Surrogate-model predictions

Calculations on Ni2Si(001) grown on TbN(100) with ML-predicted r2SCAN+rVV10 (remark: this method failed a lab check: work of separation) yield a work of separation of 2.34 J m⁻².
With ML-predicted r2SCAN+rVV10, we obtain for P-6m2 MoP(10-11) on R-3c CaCO3(0001) (remark: this method failed a lab check: work of separation) a work of separation of 0.86 J m⁻².